These calculated values have been blurred a little, so none is exact

Calculations on the P_Te-P_Te complex in ZnTe with approximate HSE06 yield a transition level (0/2-) above Ev of -0.01 eV.
With approximate HSE06, we obtain for the N_O-Ti_Hf complex in zircon-type HfSiO4 a double donor level (2+/+) above Ev of 1.63 eV.
Calculations on the Hf_Si-P_Si complex in β-Si3N4 [P6_3/m] with approximate HSE06 (remark: some electrons of Hf_Si–P_Si(-5) may be the host's own; Hf_Si–P_Si(-5) may not be converged) yield a transition level (3-/5-) above Ev of 5.62 eV.
Calculations on the N_O-Si_Hf complex in ordered Hf0.5Zr0.5O2 [Pc] (modeled as an ordered alloy) with approximate HSE06 yield a triple donor level (3+/2+) above Ev of 1.74 eV.
Calculations on Sn on Hf's site next to a vacancy of O in monoclinic HfO2 [P21/c] with approximate HSE06 yield an acceptor level (0/-) above Ev of 4.35 eV.
With approximate HSE06, we obtain for the As_Si-V_C complex in 4H-SiC an acceptor level (0/-) above Ev of 2.9 eV.
Calculations on the Pt_Si-Sn_Si complex in Si with approximate HSE06 yield a double donor level (2+/+) above Ev of 0.08 eV.
With approximate HSE06, we obtain for the V_Al defect in α-Al2O3 [R-3c] (remark: v_Al can rearrange into a lower defect) an acceptor level (0/-) above Ev of 1.33 eV.